Estimated by a model fitted to DFT

K2Te(110) on top of SrTiO3(100)
functional: surrogate r2SCAN+rVV10
work of separation per unit area: 0.66 J m⁻²

Ta2N(0001) on top of Na(111)
functional: surrogate r2SCAN+rVV10
work of separation per unit area: 1.79 J m⁻²

Sc(0001) on Nb2C(0001) (anti-CdI2 structure)
functional: surrogate r2SCAN+rVV10
remark: this method has passed no lab check, and failed one on pairs that react
interface separation energy: 3.93 J m⁻²

Im-3m V(100) on I41/amd ScVO4(110)
functional: surrogate r2SCAN+rVV10
remark: this method failed a lab check: work of separation
work of separation per unit area: 2.4 J m⁻²